Output of a DFT surrogate for real and hypothetical materials (not calculations).

ML-r²SCAN gives Mo3BiF4 (P6_3/mmc) an estimated energy gap of 0.00 eV. ML-r2SCAN+rVV10 gives Cu3SrTe2 (Cmcm) an estimated energy gap of 0.00 eV.